Estimated by a model fitted to DFT

We ran ML-estimated r2SCAN+rVV10 on I41/amd TbVO4(100) on Cmcm CaSO4(001) and found that its separation work is 0.89 J m-2.

When P-31c Ti3O(10-10) on Pnma YAlO3(110) is calculated with ML-estimated r2SCAN+rVV10 (remark: this method failed a lab check: work of separation), the separation work is 2.36 J m-2.

We ran ML-estimated r2SCAN+rVV10 on R-3c CaCO3(0001) on P3121 GaAsO4(0001) and found that its separation work is 1.49 J m-2.

When Fd-3m TiW(100) [bcc (100)] on C2/m Pt3Si(110) is calculated with ML-estimated r2SCAN+rVV10, the separation work is 4.96 J m-2.

When Na(110) grown on YN(100) is calculated with ML-estimated r2SCAN+rVV10 (remark: this method failed a lab check: work of separation), the separation work is 0.56 J m-2.

We ran ML-estimated r2SCAN+rVV10 on TiRu(100) grown on BeAl₂O₄(010) (remark: this method failed a lab check: work of separation) and found that its separation work is 1.87 J m-2.

When K₂S(111) grown on SrIn₂P₂(0001) is calculated with ML-estimated r2SCAN+rVV10, the separation work is 0.53 J m-2.

We ran ML-estimated r2SCAN+rVV10 on HfTe₃(001) grown on monoclinic HfZrO₄(001) [ferroelectric hafnia (100)] (remark: this method failed a lab check: work of separation) and found that its separation work is 0.34 J m-2.

When Pt(111) on N-ended TaN(11−21) (ε-TaN structure) is calculated with ML-estimated r2SCAN+rVV10 (remark: this method has passed no lab check, and failed one on pairs that react), the ideal work of separation (W_sep) is 3.3 J m-2.

We ran ML-estimated r2SCAN+rVV10 on HfMo₂(100) grown on Zr(0001) and found that its separation work is 4.42 J m-2.

When Au(111) grown on Ge(100) is calculated with ML-estimated r2SCAN+rVV10 (remark: this method failed a lab check: work of separation), the separation work is 1.88 J m-2.

We ran ML-estimated r2SCAN+rVV10 on I4/mmm MoSi2(001) on Pnma LaScO3(100) (remark: this method failed a lab check: work of separation) and found that its separation work is 1.9 J m-2.

We ran ML-estimated r2SCAN+rVV10 on Sn(100) on Ta-ended TaN(10−11) (tungsten carbide structure) (remark: this method has passed no lab check, and failed one on pairs that react) and found that its ideal work of separation (W_sep) is 2.99 J m-2.

We ran ML-estimated r2SCAN+rVV10 on Nb(110) grown on MgF₂(110) (remark: this method failed a lab check: work of separation) and found that its separation work is 0.74 J m-2.

We ran ML-estimated r2SCAN+rVV10 on Ga(010) on LiGaO2(100) (β-NaFeO2 structure) (remark: this method failed a lab check: a work of adhesion's change between two substrates) and found that its ideal work of separation (W_sep) is 1.66 J m-2.

We ran ML-estimated r2SCAN+rVV10 on Rb₂Se₃(010) grown on Cu₃NbS₄(110) and found that its separation work is 0.68 J m-2.

We ran ML-estimated r2SCAN+rVV10 on Ni₃Sn₄(20-1) grown on CaI₂(0001) (remark: this method failed a lab check: work of separation) and found that its separation work is 0.3 J m-2.

When La₂O₂Te(101) grown on SrSi₆N₈(010) is calculated with ML-estimated r2SCAN+rVV10, the separation work is 0.66 J m-2.

We ran ML-estimated r2SCAN+rVV10 on Ag₃Sn(021) grown on TlF₃(010) (remark: this method failed a lab check: work of separation) and found that its separation work is 1.14 J m-2.

We ran ML-estimated r2SCAN+rVV10 on NdSe₂(100) grown on Ge(100) and found that its separation work is 0.86 J m-2.